ML estimates:

[ML-r2SCAN+rVV10] amorphous C50Si3V47 (1.590 g/cc) (remark: a learned potential made the glass): energy of formation from the elements = 0.04 eV atom⁻¹
[ML-r2SCAN+rVV10] amorphous In0.55Ga0.24La0.12Zn0.09O1.455 (remark: a learned potential made the glass): energy of formation from the elements = -2.06 eV atom⁻¹
[ML-DFT (r2SCAN)] amorphous Nb54Zr46 (remark: a learned potential made the glass): energy of formation from the elements = 0.16 eV atom⁻¹
[ML-r2SCAN+rVV10] amorphous Hf58Cr23Ta13Si6 oxide (remark: a learned potential made the glass): energy of formation from the elements = -3.23 eV atom⁻¹
[ML-r2SCAN+rVV10] amorphous Ti43Sn19Se38 (remark: a learned potential made the glass): energy of formation from the elements = -0.68 eV atom⁻¹
[ML-r2SCAN+rVV10] amorphous Si0.46Ti0.28Ca0.13B0.13O1.805 (remark: a learned potential made the glass): energy of formation from the elements = -3.06 eV atom⁻¹
[ML-r2SCAN+rVV10] amorphous Si0.48Y0.21Mg0.2La0.11OxNy (N/(N+O) = 0.2) (remark: a learned potential made the glass): energy of formation from the elements = -2.89 eV atom⁻¹
[ML-r2SCAN+rVV10] amorphous Al0.74Ge0.26O1.63 (remark: a learned potential made the glass): energy of formation from the elements = -2.78 eV atom⁻¹
[ML-r2SCAN+rVV10] amorphous Al0.36Sn0.34B0.27P0.03O1.7 (remark: a learned potential made the glass): energy of formation from the elements = -2.42 eV atom⁻¹
[ML-r2SCAN+rVV10] amorphous Zr0.91Al0.09O1.955 (remark: a learned potential made the glass): energy of formation from the elements = -3.63 eV atom⁻¹
[ML-r2SCAN+rVV10] amorphous Mg0.5Pb0.5OxNy (N/(N+O) = 0.9) (remark: a learned potential made the glass): energy of formation from the elements = -0.67 eV atom⁻¹
[ML-r2SCAN+rVV10] amorphous Sb20Se26Te54 (remark: a learned potential made the glass): energy of formation from the elements = 0.00 eV atom⁻¹
[ML-r2SCAN+rVV10] amorphous Hf0.73Na0.27OxNy (N/(N+O) = 0.33) (remark: a learned potential made the glass): energy of formation from the elements = -2.79 eV atom⁻¹
[ML-r2SCAN+rVV10] amorphous Al22Te36Se42 (remark: a learned potential made the glass): energy of formation from the elements = -0.38 eV atom⁻¹
[ML-r2SCAN+rVV10] amorphous S90Ga10 oxide (remark: a learned potential made the glass): energy of formation from the elements = -1.72 eV atom⁻¹
[ML-r2SCAN+rVV10] amorphous Si0.77Zr0.15Al0.08OxNy (N/(N+O) = 0.62) (remark: a learned potential made the glass): energy of formation from the elements = -1.83 eV atom⁻¹
[ML-r2SCAN+rVV10] amorphous Al53B39La8 oxynitride with 32% N (remark: a learned potential made the glass): energy of formation from the elements = -2.40 eV atom⁻¹
[ML-r2SCAN+rVV10] amorphous S72Mg13Nb11La4 oxide (remark: a learned potential made the glass): energy of formation from the elements = -2.10 eV atom⁻¹
[ML-DFT (r2SCAN)] amorphous B23C8Fe29Ni40 (remark: a learned potential made the glass): energy of formation from the elements = 0.03 eV atom⁻¹
[ML-DFT (r2SCAN)] amorphous Co0.8Ta0.1B0.1 (remark: a learned potential made the glass): energy of formation from the elements = 0.06 eV atom⁻¹
[ML-r2SCAN+rVV10] amorphous Si0.88Zr0.12OxNy (N/(N+O) = 0.52) (remark: a learned potential made the glass): energy of formation from the elements = -1.95 eV atom⁻¹
[ML-r2SCAN+rVV10] amorphous As19S40Se41 (remark: a learned potential made the glass): energy of formation from the elements = 0.05 eV atom⁻¹
[ML-r2SCAN+rVV10] amorphous Al0.85La0.15OxNy (N/(N+O) = 0.42) (remark: a learned potential made the glass): energy of formation from the elements = -2.46 eV atom⁻¹
[ML-DFT (r2SCAN)] amorphous Cu76Mo24 (remark: a learned potential made the glass): energy of formation from the elements = 0.25 eV atom⁻¹